Estimates for ideal, clean interfaces

According to surrogate r²SCAN+rVV10, Be(0001) on Mo-ended SrMoO3(001) (cubic perovskite structure) (remark: this method has passed no lab check, and failed one on pairs that react) has an interface separation energy of 1.91 J/m². According to surrogate r²SCAN+rVV10, NdZn(100) (Pm-3m) grown on TiPtSn(110) (F-43m) (remark: this method failed a lab check: work of separation) has a work of separation per unit area of 2.76 J/m².